At the ML-r2SCAN+rVV10 level, C6H8N4O2 (space group Pm) shows a hole mass of 3.5 m_e.
According to ML-r2SCAN meta-GGA, LiSrLaS3 (space group Pmmm) has a hole mass of 1.25 m_e.